These calculated values have been blurred a little, so none is exact.

For a film of rhombohedral YI3(0001) on m-LaVO4(001), we find the approximate r2SCAN+rVV10 interface separation energy to be 0.0 J/m^2.
If approximate r2SCAN+rVV10 is used for a film of trigonal Sb2Te(0001) on tetragonal ZnP2(001) (remark: this method failed a lab check: work of separation), the resulting interface separation energy is about 0.38 J/m^2.
[approximate r2SCAN+rVV10] The interface separation energy for a film of orthorhombic WP2(010) on tetragonal CuGaS2(101) (remark: this method failed a lab check: work of separation) is about 0.58 J/m^2.
The approximate r2SCAN+rVV10 number for the interface separation energy of a film of trigonal CaZn2P2(0001) on monoclinic In6S7(101) is about 0.2 J/m^2.
The short answer is that the approximate r2SCAN+rVV10 interface separation energy for a film of tetragonal CuAl2(110) on hexagonal MoTe2(0001) (remark: this method failed a lab check: work of separation) is about 0.33 J/m^2.
The approximate r2SCAN+rVV10 data give the interface separation energy for Fm-3m LuS(100) on P41212 MgAs4(100) (remark: this method failed a lab check: work of separation) as 1.1 J/m^2.
Within approximate r2SCAN+rVV10, the interface separation energy for Pmmn TaNi3(010) on P4/nmm NaMgAs(001) (remark: this method failed a lab check: work of separation) comes to about 2.16 J/m^2.
With the approximate r2SCAN+rVV10 functional, the interface separation energy for a film of eulytine-type Bi4Ge3O12(110) on cubic ZnTe(110) works out to 0.93 J/m^2.
Here the interface separation energy for a film of AlB2-type YbSi2(11-20) on rhombohedral RbLuSe2(0001) (remark: this method failed a lab check: work of separation) is given by approximate r2SCAN+rVV10 as about 0.9 J/m^2.
For a system consisting of a film of hexagonal TiB2(10-11) on orthorhombic Sb2Se3(100) (remark: this method failed a lab check: work of separation), the approximate r2SCAN+rVV10 interface separation energy is about 1.38 J/m^2.
The short answer is that the approximate r2SCAN+rVV10 interface separation energy for a film of orthorhombic ScAlN2(010) [wurtzite (10-10)] on orthorhombic PrScO3(001) is about 1.22 J/m^2.
